Machine-learning estimates, not calculations

Q: What does ML-r²SCAN+rVV10 give for Cu3Au(110) [Pm-3m] on a SiO2(110) [I-42d] substrate (remark: this method failed a lab check: work of separation)?
A: The separation work is 1.46 J/m².

Q: What does ML-r²SCAN+rVV10 give for Cd(0001) deposited on SrHfO3(001) (remark: this method failed a lab check: a work of adhesion's change between two substrates)?
A: The ideal work of separation (W_sep) is 0.66 J/m².

Task: estimate the ML-r²SCAN+rVV10 result for C2/m Al2O3(100) on Fm-3m NaCl(100).
Answer: separation work 0.29 J/m²

Task: estimate the ML-r²SCAN+rVV10 result for NiSb2(010) [Pnnm] on an AlGaN2(010) [Pmc21] [wurtzite (10-10)] substrate (remark: this method failed a lab check: work of separation).
Answer: separation work 1.29 J/m²

Q: What does ML-r²SCAN+rVV10 give for MgTa2O6(101) [P42/mnm] on a ScTaO4(010) [P2/c] substrate?
A: The separation work is 1.31 J/m².

Q: What does ML-r²SCAN+rVV10 give for P63/mcm Ta5N6(0001) on P-3m1 Ag2BaS2(0001) (remark: this method failed a lab check: work of separation)?
A: The separation work is 1.98 J/m².

Task: estimate the ML-r²SCAN+rVV10 result for BaAg5(11-21) [P6/mmm] on a Ta2O5(100) [C2/c] substrate (remark: this method failed a lab check: work of separation).
Answer: separation work 0.98 J/m²

Q: What does ML-r²SCAN+rVV10 give for LaTaO4(001) [P21/c] on a TlCl(110) [Pm-3m] substrate?
A: The separation work is 0.94 J/m².

Q: What does ML-r²SCAN+rVV10 give for Pd2Si(0001) [P-62m] on a CrSb(0001) [P63/mmc] substrate?
A: The separation work is 2.44 J/m².

Task: estimate the ML-r²SCAN+rVV10 result for KPrO2(10-14) [R-3m] on a GaPO4(10-10) [P3121] substrate.
Answer: separation work 0.91 J/m²

Task: estimate the ML-r²SCAN+rVV10 result for BaNbO3(110) [Pm-3m] on a WSe2(0001) [P63/mmc] substrate (remark: this method failed a lab check: work of separation).
Answer: separation work 0.46 J/m²

Task: estimate the ML-r²SCAN+rVV10 result for TlAlF4(001) [P4/mmm] on a GeAsSe(001) [Pnna] substrate.
Answer: separation work 0.2 J/m²